# Approximate values from a learned model for real and hypothetical materials (not simulated directly)

| Compound | Symmetry | Theory | εs |
|---|---|---|---|
| Fe₂Sr₃Cu₄N₆ | C2/m | ML-r²SCANh | 17 |